# Learned estimates of DFT results for materials that may not exist (not first-principles results)

crystal  space group  theory  estimated band gap [eV]
Ti3Ru2Ag  P4/mmm  ML-r2SCAN  0.00
Li2Pt3As  R-3m  ML-r2SCAN  0.00
SrRhAgGe  P4/nmm  ML-r2SCAN  0.00
Cr5Mo3Ir2N4  R3m  ML-r2SCAN  0.00
Y6P3Te2  C2/m  ML-r2SCAN  0.00
FeSn(BS3)2  P-1  ML-r2SCAN+U  0.74
CdAl2Se4  Fd-3m  ML-r2SCAN  2.05
Ce5Sr2  R-3m  ML-rev-vdW-DF2  0.00